Estimated by a model fitted to DFT

estimated HSE06 gives Y on B's site next to interstitial Ni in BN [F-43m] (remark: shallow levels aren't counted) a transition level above valence band (+1/0) of 3.18 eV.

surrogate HSE06 gives hafnium-site iron complexed with oxygen-site nitrogen (Fe_Hf–N_O) in m-hafnium oxide (remark: shallow levels aren't counted) a transition level above valence band (+5/+4) of 0.28 eV.

ML-HSE06 predicts that Ag on Zn's site next to Cd on Zn's site in wurtzite ZnO [P63mc] (remark: shallow levels aren't counted) has a transition level above valence band (0/-1) of 1.24 eV.